None of the values below was calculated or measured; each is a machine-learned estimate of what the named method would yield. Some random noise has been added.

Within ML-estimated r2SCAN, the segregation energy for the RhO2/Si(110) heterointerface hosting one S atom in place of a host Si atom (remark: an idealized interface) comes to -3.67 eV.
Applied to C at a site normally held by Ge at the interface of Ge(110) with an overlayer of Cu (remark: an idealized interface), ML-estimated r2SCAN gives the best-site segregation energy as about -0.4 eV.
Next is substitutional Sb on the Si site at an interface site in the Y2Au/Si(110) stack (remark: an idealized interface), where ML-estimated r2SCAN puts the segregation energy per atom (most stable interface position minus a position inside the semiconductor) at -1.57 eV.
With the ML-estimated r2SCAN functional, the interface segregation energy (lowest-energy interface site minus semiconductor bulk site) for the BaSi (relaxed from COD 2311051)/Si(001) heterointerface hosting a single Hf interstitial (remark: an idealized interface) works out to about -1.5 eV.
For Ga on the Si sublattice at the boundary between SiGe(001) and a film of Sr5Si3 (relaxed from COD 8101453) (remark: an idealized interface), the bulk-to-interface transfer energy (dopant energy at the best interface site minus that in the semiconductor) at the ML-estimated r2SCAN level of theory is -1.14 eV.
The ML-estimated r2SCAN result for the dopant segregation energy (positive if the dopant prefers the semiconductor interior to every interface site) of the Li_i defect placed at the LaGe-on-Si(111) interface (remark: an idealized interface) is -0.5 eV.
In this work, the interface segregation energy for one O atom in an interstitial position located at the Si(111)/LaH2 (relaxed from COD 1538926) boundary (remark: an idealized interface) at the ML-estimated r2SCAN level is about -2.55 eV.
If ML-estimated r2SCAN is used for one Al atom in place of a host Si atom in the interfacial region of V3Si/Si(110) (remark: an idealized interface), the resulting segregation energy per dopant atom is -1.1 eV.
[ML-estimated r2SCAN] The segregation energy per atom (most stable interface position minus a position inside the semiconductor) for an interstitial Co atom at the interface of PtTe2 (relaxed from COD 1537197) on Si(110) (remark: an idealized interface) is about -1.4 eV.
Result for the Hf5Ge3/Si(001) interface with B at an interstitial site (remark: an idealized interface), ML-estimated r2SCAN level, segregation energy per atom (most stable interface position minus a position inside the semiconductor): -3.0 eV.
For reference, the ML-estimated r2SCAN segregation energy (best interface site versus semiconductor bulk, negative values favour pile-up) for a single H interstitial where Ni3Ge meets SiGe(001) (remark: an idealized interface) is about -1.0 eV.
For the segregation energy (minimum dopant energy over interface sites minus its energy within the semiconductor) for interstitial Nb sitting between the Y film and the Si(110) surface (remark: an idealized interface), the ML-estimated r2SCAN value is about -3.1 eV.
The ML-estimated r2SCAN value of the interfacial segregation energy (energy at the preferred interface site, taking the semiconductor interior as zero) for GdSi2 on Si(001) with Ga on the Si sublattice at the interface (remark: an idealized interface) is -0.9 eV.
